Learned estimates of DFT results:

Calculations on the (1-20) surface of LaTa6Mo2C8 (P-1) with ML-r2SCAN meta-GGA yield a work function of 3.35 eV.
With ML-r²SCAN+rVV10, we obtain for a (1 1 0) slab of Ni5Mn5O13 (P4/m) an ionization potential of 4.80 eV.
Calculations on a Ca(Sn) center in tin(IV) oxide (SnO2) (P4_2/mnm) with ML-PBE0 (remark: further charges may be stable) yield a (+/0) charge transition level above the VBM of 0.68 eV.
Calculations on a-SiGeOx (Si:Ge = 69:31) with ML-r²SCAN with HSE06's shift (remark: a learned potential made the glass; this method failed a lab check) yield an estimated Tauc gap of 5.93 eV.
Calculations on a fcc Au(110) contact to cubic Na2Se(110) with ML-r²SCAN+rVV10 with HSE06 band edges (remark: this method failed a lab check) yield a φ_Bn of 1.02 eV.
Calculations on Pm-3m PrCd(100) on Pnnm RuSb2(101) with ML-r²SCAN+rVV10 (remark: this method failed a lab check) yield a separation work of 2.79 J/m^2.
Calculations on GdYS3 (Pnma) (temperature: 300 K) with ML-r²SCAN+rVV10 yield a phonon thermal conductivity of the isotopically pure crystal of 1.74 W m-1 K-1.
With ML-r²SCAN+rVV10 with HSE06 band edges, we obtain for Pnma SrNbO3(100) on P63/mmc InSe(0001) (remark: this method failed a lab check) a φ_Bn of -0.03 eV.
With ML-r2SCAN meta-GGA, we obtain for Sc4ZrIr5 (P-3) an ω_p of 4.55 eV.
With ML-r2SCAN meta-GGA, we obtain for H in Ti at 500 K a Gibbs free energy of grain boundary segregation of 0.01 eV.
With ML-r2SCAN meta-GGA, we obtain for Ba2PdH6 (C2/c) a static k value of 12.8.
Calculations on U2Mn2Zn4CrNi3 (P2_1/m) with ML-r2SCAN meta-GGA yield a bulk resistivity at room temperature of 88 micro-ohm cm.
Calculations on a-Ta0.85Ti0.15Ox with ML-r²SCAN+rVV10 (remark: a learned potential made the glass) yield a density ρ of 7.09 g cm⁻³.
Calculations on a-Sn0.36In0.35Zn0.21Ga0.08O1.58 with ML-r2SCAN meta-GGA (remark: a learned potential made the glass) yield a static relative permittivity of 15.1.
Calculations on Nb2CdB2O9 (P-1) with ML-r2SCAN meta-GGA yield a static k value of 17.6.
With ML-r2SCAN meta-GGA, we obtain for a (1 1 0) slab of Li3Y3Te2O12 (Ia-3d) (from the bulk band edges) an ionization potential of 6.55 eV.
With ML-r2SCAN meta-GGA, we obtain for a ScIr2/GaN(0001) Schottky contact an interface energy of 0.74 J/m^2.
With ML-r²SCAN+rVV10 with HSE06 band edges, we obtain for tetragonal ZnGeP2(100) deposited on cubic RuS2(100) a valence band offset ΔE_v (positive if lower in RuS2) of 0.86 eV.
Calculations on the CuZn(110)/CeO2(110) (fluorite structure) interface with ML-r²SCAN+rVV10 with HSE06 band edges yield a φ_Bn of 0.89 eV.
Calculations on a neutral V(N) center in Mn2NiCuN (P4/mmm) (N-rich chemical potentials) with ML-r2SCAN meta-GGA yield a defect formation energy of 1.28 eV.
Calculations on C5H9ScN2O8 (C222_1) with ML-HSE06 hybrid DFT yield an estimated E_g of 6.28 eV.
Calculations on Sr5MgBe2CdN6 (Pmmn) with ML-r2SCAN meta-GGA yield a static k value of 16.1.
With ML-r2SCAN meta-GGA, we obtain for Zr3Fe2In (P4/mmm) an ω_p of 3.34 eV.
With ML-HSE06 hybrid DFT, we obtain for Sn on Sb's site in KSb (P21/c) (remark: further charges may be stable) a (+/0) charge transition level above the VBM of 0.14 eV.
With ML-GGA-PBEsol, we obtain for KInSc3Te6 (P4/mmm) a formation energy of -1.02 eV/atom.
Calculations on MgAl6Ni5Ru (P4/mmm) with ML-r2SCAN meta-GGA yield an incompressibility of 150 GPa.
With ML-r2SCAN meta-GGA, we obtain for Ti2NiRuSb2 (I-42d) a high-frequency dielectric constant of 20.2.
Calculations on a (0 0 1) slab of WCrO6 (P-1) with ML-r²SCAN+U yield an ionization potential of 8.47 eV.
Calculations on the Pb(001)/TiO2(110) (rutile structure) interface with ML-r²SCAN+rVV10 with HSE06 band edges yield a φ_Bn of 0.52 eV.
Calculations on amorphous Ta76Co11Sr8Lu5 oxide with ML-r²SCAN+rVV10 (remark: a learned potential made the glass) yield a Young's modulus (Y) of 89 GPa.
Calculations on a (1 1 0) slab of YAu3 (Immm) with ML-r²SCAN+rVV10 yield a work function of 4.43 eV.
With ML-r²SCAN with HSE06 band edges, we obtain for a Si(K) center in KRbCd2GeH12Rh (Cm) (under the most favorable growth conditions for the defect) (remark: further charges may be stable) a formation energy ΔE_f with the Fermi level at the center of the bandgap of 2.23 eV.